ML-r2SCAN predicts that a neutral Bi vacancy in BiTaS4 (space group P-1) (Bi-rich) has a formation energy of 2.7 eV.

ML-r2SCAN with HSE06 band edges gives W on Nb's site in BiNbS4 (space group P-1) (in the growth that favours it most) (remark: further charges may be stable) a formation energy for EF in the middle of the band gap of 0.2 eV.

ML-r2SCAN+rVV10 with HSE06 band edges gives Bi2Te3(0001) on top of rhombohedral Ga2O3(0001) a VBO (film relative to the substrate) of 1.7 eV.

ML-r2SCAN predicts that a neutral In vacancy defect (Vac_In) in orthorhombic Ho1 In4 Ni1 (space group Cmcm, no. 63) (in the indium-rich limit) has a formation energy of 0.8 eV.

ML-r2SCAN predicts that a largely disordered Zn3Ca electrode on amorphous HfO2 (remark: a learned potential made the glass; this method failed a lab check) has an effective work function of the metal on the dielectric of 3.4 eV.

ML-r2SCAN predicts that the (112) tetragonal Mg4 Ti1 Zr3 surface (space group P4/mmm, no. 123) has an electron work function of 3.9 eV.

ML-r2SCAN+rVV10 with HSE06 band edges predicts that the interface between Rh(111) and matlockite-type LaOBr(001) has a Schottky barrier to the conduction band of 1.7 eV.

ML-r2SCAN with HSE06 band edges predicts that a Ga interstitial (Ga_i) in rhombohedral Ga2 O3 (space group R-3c, no. 167) (at the chemical potential limit most favorable to the defect) (remark: further charges may be stable) has a formation energy for EF in the middle of the band gap of 0.4 eV.